Surrogate-model predictions

{"compound": "Ni2Si(100) [Pnma] on top of Cu6Sn5(001) [C2/c]", "method": "surrogate r2SCAN+rVV10", "work of separation [J/m²]": 2.92}
{"compound": "La(100) [Fm-3m] on top of Fe3O4(100) [Fd-3m]", "method": "surrogate r2SCAN+rVV10", "work of separation [J/m²]": 2.92}
{"compound": "P63/mmc Ti(10-11) on Fdd2 Y3Ge5(001)", "method": "surrogate r2SCAN+rVV10", "work of separation [J/m²]": 3.44}
{"compound": "Ru(0001) [P6_3/mmc] on top of MgI2(0001) [P-3m1]", "method": "surrogate r2SCAN+rVV10", "remark": "this method failed a lab check: work of separation", "work of separation [J/m²]": 0.45}
{"compound": "K2SiF6(110) [Fm-3m] on top of Mg2Ge(110) [Fm-3m]", "method": "surrogate r2SCAN+rVV10", "work of separation [J/m²]": 0.35}
{"compound": "LaMg3(110) [Fm-3m] on top of CsH(110) [Fm-3m]", "method": "surrogate r2SCAN+rVV10", "remark": "this method failed a lab check: work of separation", "work of separation [J/m²]": 0.62}
{"compound": "I4/m Ta4N5(001) on I4/m Nb4N5(001)", "method": "surrogate r2SCAN+rVV10", "work of separation [J/m²]": 2.86}
{"compound": "MoTe2(0001) [P6_3/mmc] on top of CaCrO4(100) [I4_1/amd]", "method": "surrogate r2SCAN+rVV10", "work of separation [J/m²]": 0.33}
{"compound": "P63/mmc ZrNi3(10-10) on I4/m Nb5Se4(100)", "method": "surrogate r2SCAN+rVV10", "work of separation [J/m²]": 1.62}
{"compound": "Pna21 BiInO3(100) on Pnma LaLuO3(100)", "method": "surrogate r2SCAN+rVV10", "work of separation [J/m²]": 2.51}
{"compound": "P63/mmc Tb(0001) on P6/mmm BaAg5(11-21)", "method": "surrogate r2SCAN+rVV10", "work of separation [J/m²]": 2.18}
{"compound": "ThIr5(10-10) [P6/mmm] on top of CuAu3(110) [Pm-3m]", "method": "surrogate r2SCAN+rVV10", "work of separation [J/m²]": 3.36}
{"compound": "InTe(100) [Fm-3m] on top of ThN(111) [Fm-3m]", "method": "surrogate r2SCAN+rVV10", "work of separation [J/m²]": 2.17}
{"compound": "BaAg5(0001) [P6/mmm] on top of ScAlN2(100) [Pmc2_1] [wurtzite (11-20)]", "method": "surrogate r2SCAN+rVV10", "remark": "this method failed a lab check: work of separation", "work of separation [J/m²]": 1.3}
{"compound": "Pm-3m LaMg(100) on Pm-3m NbIr3(110)", "method": "surrogate r2SCAN+rVV10", "work of separation [J/m²]": 4.17}
{"compound": "R-3m NaHF2(01-12) on R-3m KTbS2(10-14)", "method": "surrogate r2SCAN+rVV10", "work of separation [J/m²]": 0.37}
{"compound": "P6/mmm MgB2(10-11) on R-3m LiPb(11-20)", "method": "surrogate r2SCAN+rVV10", "work of separation [J/m²]": 1.3}
{"compound": "CaF2(111) [Fm-3m] on top of Cu2O(111) [Pn-3m]", "method": "surrogate r2SCAN+rVV10", "work of separation [J/m²]": 0.8}
{"compound": "Ca(111) on a LiTaO3(11−20) substrate", "method": "surrogate r2SCAN+rVV10", "remark": "this method failed a lab check: a work of adhesion's change between two substrates", "work of separation [J/m²]": 1.84}
{"compound": "Ni(111) on an InTaO4(010) substrate", "method": "surrogate r2SCAN+rVV10", "remark": "this method failed a lab check: a work of adhesion's change between two substrates", "work of separation [J/m²]": 1.75}
{"compound": "Sr2B2O5(001) [P2_1/c] on top of RbCaF3(110) [Pm-3m]", "method": "surrogate r2SCAN+rVV10", "work of separation [J/m²]": 0.73}
{"compound": "Te(10-10) [P3_121] on top of BaSi2O5(100) [Pnma]", "method": "surrogate r2SCAN+rVV10", "work of separation [J/m²]": 0.29}
{"compound": "CoAl(110) [Pm-3m] on top of Ag2BaSnSe4(010) [I222]", "method": "surrogate r2SCAN+rVV10", "remark": "this method failed a lab check: work of separation", "work of separation [J/m²]": 1.7}
{"compound": "ThRh3(110) [Pm-3m] on top of AgLaOS(001) [P4/nmm]", "method": "surrogate r2SCAN+rVV10", "remark": "this method failed a lab check: work of separation", "work of separation [J/m²]": 2.45}
{"compound": "Pd(110) [Fm-3m] on top of Xe(111) [Fm-3m]", "method": "surrogate r2SCAN+rVV10", "remark": "this method failed a lab check: work of separation", "work of separation [J/m²]": 0.34}
{"compound": "TbAs(100) [Fm-3m] on top of SrTiN2(001) [P4/nmm]", "method": "surrogate r2SCAN+rVV10", "remark": "this method failed a lab check: work of separation", "work of separation [J/m²]": 0.66}
{"compound": "Pmn21 TaIrTe4(001) on Ima2 Sr2In2O5(100)", "method": "surrogate r2SCAN+rVV10", "remark": "this method failed a lab check: work of separation", "work of separation [J/m²]": 0.55}
{"compound": "Cu(111) on W-ended W2B(001) (CuAl2 structure)", "method": "surrogate r2SCAN+rVV10", "remark": "this method has passed no lab check, and failed one on pairs that react", "work of separation [J/m²]": 4.38}
{"compound": "F-43m BeS(110) on Cmme Pb2OClF(010)", "method": "surrogate r2SCAN+rVV10", "work of separation [J/m²]": 0.37}
{"compound": "Cu3VS4(110) [P-43m] on top of SrCN2(01-12) [R-3m]", "method": "surrogate r2SCAN+rVV10", "work of separation [J/m²]": 0.81}
{"compound": "In(101) on a Nb2C(01−12) substrate", "method": "surrogate r2SCAN+rVV10", "remark": "this method has passed no lab check, and failed one on pairs that react", "work of separation [J/m²]": 2.62}
{"compound": "TiAl(101) [P4/mmm] on top of Nb3Si2(111) [P4/mbm]", "method": "surrogate r2SCAN+rVV10", "work of separation [J/m²]": 3.64}